Estimated by a model fitted to DFT

At the surrogate r2SCAN+rVV10 level, a zinc(0001)/magnesium tungstate (010) stack (remark: this method failed a lab check: a work of adhesion's change between two substrates) shows a work of separation (WoS) of 0.36 J/m2.

At the surrogate r2SCAN+rVV10 level, orthorhombic YGe₃(001) grown on orthorhombic cobalt monoboride (001) shows a work of interfacial separation of 3.03 J/m2.

At the surrogate r2SCAN+rVV10 level, Cmcm TiSi2(010) on Fm-3m ThN(100) shows a work of interfacial separation of 3.58 J/m2.

According to surrogate r2SCAN+rVV10, orthorhombic LiC(112) grown on trigonal lanthanum oxysulfide (011̄1) has a work of interfacial separation of 0.79 J/m2.

At the surrogate r2SCAN+rVV10 level, cubic ZrRu(110) grown on α-Nd₂S₃(101) (remark: this method failed a lab check: work of separation) shows a work of interfacial separation of 1.77 J/m2.

According to surrogate r2SCAN+rVV10, cubic titanium nitride (100) grown on tetragonal Nb₄N₅(001) has a work of interfacial separation of 3.85 J/m2.

According to surrogate r2SCAN+rVV10, Cmce CoGe2(201) on F-43m ZnSe(110) (remark: this method failed a lab check: work of separation) has a work of interfacial separation of 0.69 J/m2.

At the surrogate r2SCAN+rVV10 level, P6/mmm LaZn5(0001) on I4/mcm Hf2Si(001) shows a work of interfacial separation of 3.45 J/m2.

According to surrogate r2SCAN+rVV10, orthorhombic Nb₂B₃(010) grown on rutile ruthenium dioxide (100) has a work of interfacial separation of 4.72 J/m2.

According to surrogate r2SCAN+rVV10, tetragonal yttrium disilicide (101) grown on rhombohedral RbHoSe₂(101̄4) (remark: this method failed a lab check: work of separation) has a work of interfacial separation of 0.78 J/m2.

According to surrogate r2SCAN+rVV10, tetragonal VNi₃(001) grown on orthorhombic Ba₂ZnSb₂(010) (remark: this method failed a lab check: work of separation) has a work of interfacial separation of 1.71 J/m2.

According to surrogate r2SCAN+rVV10, cubic cadmium sulfide (110) grown on tetragonal Sm₂O₂Te(103) has a work of interfacial separation of 0.72 J/m2.